Properties predicted by machine learning for materials that may not exist (not calculations):

We ran ML-DFT (r2SCAN) on the tetragonal In6LaNi8Zn2(110) surface (space group I4mm, no. 107) and found that its surface energy σ is 1.16 J/m2.

When a La5Si3/4H-SiC(0001) Schottky contact is calculated with ML-DFT (r2SCAN), the interface energy is 1.51 J/m2.

We ran ML-r2SCAN+rVV10 with HSE06 band edges on a TiTe2 contact to ML ZrS2 (remark: this method failed a lab check) and found that its φBn is 0.28 eV.

When monoclinic La2O4 (space group C2/m, no. 12) is calculated with ML-r2SCANh (remark: without LO-TO splitting), the maximum zone-center phonon frequency (no LO-TO splitting) is 902 cm⁻¹.

When Cs2GeO2Cl2 (space group C2/m) is calculated with ML-hybrid DFT (HSE06), the estimated energy band gap is 5.67 eV.

When tetragonal Ba2Cl2Cu9O28Ru8 (space group I4/mmm, no. 139) is calculated with ML-DFT (r2SCAN), the estimated energy band gap is 0.00 eV.

When monoclinic AlHMoO4 (space group P2_1/c, no. 14) is calculated with ML-DFT (r2SCAN), the hole effective mass is 2.43 m_0.

When the (20-1) surface of HfTa2O7 (space group C2/m) is calculated with ML-DFT (r2SCAN), the surface energy σ is 0.86 J/m2.

When In0.875Ga0.125As/Al0.4375Ga0.5625As0.9375Sb0.0625 on In0.25Al0.75As(001) is calculated with ML-HSE06+SOC (remark: this method failed a lab check), the Ec(Al0.4375Ga0.5625As0.9375Sb0.0625) - Ec(In0.875Ga0.125As) is 0.87 eV.

When hexagonal Al3CuLa2 (space group P6_3/mmc, no. 194) is calculated with ML-DFT (r2SCAN), the compression modulus is 70 GPa.

When a-Ge31Sb23Te32S14 is calculated with ML-hybrid DFT (HSE06) (remark: a learned potential made the glass), the estimated band gap excluding tail states is 1.33 eV.

When a TiSe2 contact to ML SnSe is calculated with ML-r2SCAN+rVV10 with HSE06 band edges (remark: this method failed a lab check), the φBn is 1.54 eV.

We ran ML-r2SCAN with HSE06 band edges on a Zr5Ge3/Si(111) Schottky contact (remark: this method failed a lab check) and found that its φBn is 0.35 eV.

When amorphous In96W4 oxide is calculated with ML-r2SCAN+rVV10 (remark: a learned potential made the glass), the Young's modulus E is 106 GPa.

When AlP(110) on Ba2ZrS4(001) is calculated with ML-r2SCAN+rVV10 with HSE06 band edges, the Ev(AlP) - Ev(Ba2ZrS4) is 0.61 eV.

When MgIn5Ga2 (space group I4/mmm) is calculated with ML-DFT (r2SCAN), the plasma energy ħω_p is 8.60 eV.

We ran ML-r2SCAN+rVV10 on I4/mcm Zr2Si(101) on Pm-3m BaSnO3(100) (remark: this method failed a lab check) and found that its work of interfacial separation is 3.36 J/m2.

We ran ML-DFT (r2SCAN) on tetragonal NNa4O4Re (space group I4, no. 79) and found that its formation enthalpy is -1.63 eV/atom.

We ran ML-DFT (r2SCAN) on KSc8C3NO4 (space group P6/mmm) and found that its compression modulus is 142 GPa.

We ran ML-r2SCAN+rVV10 on the interface between Tl(0001) and Co2Si-type Ni2Si(210) (remark: this method failed a lab check) and found that its work of separation (WoS) is 1.64 J/m2.

When Ni3N(11-21) deposited on La2SiO5(10-1) is calculated with ML-r2SCAN+rVV10 with HSE06 band edges (remark: this method failed a lab check), the φBn is 2.86 eV.

We ran ML-r2SCAN+rVV10 on amorphous 19Al2O3·33.3TiO2·34.5HfO2·13.1SrO (remark: a learned potential made the glass) and found that its density ρ is 5.55 g/cm^3.

When orthorhombic In3LaNi2 (space group Cmcm, no. 63) is calculated with ML-DFT (r2SCAN), the intrinsic resistivity at 300 K is 33.6 μΩ-cm.

We ran ML-DFT (r2SCAN) on trigonal Ba2La2Mg2O12TiW (space group P-3m1, no. 164) and found that its static dielectric constant κ is 36.9.